Pm-3m HoTl(110) on P21/c La2SiO5(010) | ML-r2SCAN+rVV10 with HSE06 band edges (remark: this method failed a lab check; 4f levels left out) | n-SBH: 1.42 eV
FrRbTe [Pnma], temperature: 300 K | ML-r2SCAN+rVV10 | isotopically pure κph: 0.46 W/m·K